These calculated values have been blurred a little, so none is exact

- beta-Si3N4 in P63/m, P on Si's site next to interstitial O: approximate HSE06 E_bind for P_Si (q = +1) + Oᵢ (q = -1) → (P_Si-Oᵢ) (q = 0) (> 0 is attractive) 0.72 eV
- monoclinic HfO2 in P21/c, Ba on Hf's site next to interstitial H: approximate HSE06 E_bind for Ba_Hf (q = -2) + Hᵢ (q = +1) → (Ba_Hf-Hᵢ) (q = -1) (> 0 is attractive) 0.42 eV